Estimates for ideal, clean interfaces

Q: What does ML-r²SCAN+rVV10 give for a Pb(111) coating on ZnF₂(110) (rutile type) (remark: this method failed a lab check: a work of adhesion's change between two substrates)?
A: The W_sep is 0.43 J/m2.

Task: estimate the ML-r²SCAN+rVV10 result for a tetragonal BaO₂(001)/rhombohedral NaErS₂(10-14) junction.
Answer: W_sep 1.15 J/m2

Q: What does ML-r²SCAN+rVV10 give for a tetragonal ThCl₄(100)/hexagonal CaP(10-10) junction?
A: The W_sep is 0.65 J/m2.

Task: estimate the ML-r²SCAN+rVV10 result for a cubic Cu(100)/tetragonal Cr₅B₃(101) junction.
Answer: W_sep 4.16 J/m2

Q: What does ML-r²SCAN+rVV10 give for a La(001) coating on VC(001) (rock salt type) (remark: this method has passed no lab check, and failed one on pairs that react)?
A: The W_sep is 2.34 J/m2.

Task: estimate the ML-r²SCAN+rVV10 result for P21/m TaSe3(10-1) on P63/mmc PdTe(0001).
Answer: W_sep 0.44 J/m2

Task: estimate the ML-r²SCAN+rVV10 result for CoAl(110) on MgTiO3(10−14) (ilmenite structure) (remark: this method failed a lab check: a work of adhesion's change between two substrates).
Answer: W_sep 1.3 J/m2

Task: estimate the ML-r²SCAN+rVV10 result for a cubic CdS(100)/rhombohedral BaTiO₃(11-20) junction.
Answer: W_sep 0.73 J/m2

Task: estimate the ML-r²SCAN+rVV10 result for Fm-3m Co2FeAl(111) on P42/nmc Nb4O5(201).
Answer: W_sep 2.9 J/m2

Task: estimate the ML-r²SCAN+rVV10 result for a CuPd(110) coating on B-terminated MgB₂(10−14) (aluminium diboride type) (remark: this method has passed no lab check, and failed one on pairs that react).
Answer: W_sep 2.94 J/m2

Task: estimate the ML-r²SCAN+rVV10 result for I4/mcm Zr2Si(101) on R-3c Ti2O3(11-20).
Answer: W_sep 2.1 J/m2

Q: What does ML-r²SCAN+rVV10 give for a Pb(001) coating on InTaO₄(010) (wolframite type) (remark: this method failed a lab check: a work of adhesion's change between two substrates)?
A: The W_sep is 0.63 J/m2.

Task: estimate the ML-r²SCAN+rVV10 result for Pnma PtGe(011) on Ia-3 Dy2O3(110) (remark: this method failed a lab check: work of separation).
Answer: W_sep 1.26 J/m2

Task: estimate the ML-r²SCAN+rVV10 result for an orthorhombic SrSn(111)/cubic Fe(110) junction.
Answer: W_sep 2.22 J/m2

Q: What does ML-r²SCAN+rVV10 give for a cubic Sr₃SnO(100)/hexagonal ZrTe(10-10) junction?
A: The W_sep is 1.2 J/m2.

Q: What does ML-r²SCAN+rVV10 give for a hexagonal K₃Sb(10-10)/tetragonal CaCrO₄(110) junction?
A: The W_sep is 0.57 J/m2.